Machine-learning estimates, not calculations

## Pt(100) (Fm-3m)/K₃P(10-10) (P6₃/mmc) interface
surrogate r²SCAN+rVV10 results
remark: this method failed a lab check: work of separation
interfacial work of separation: 1.16 J m-2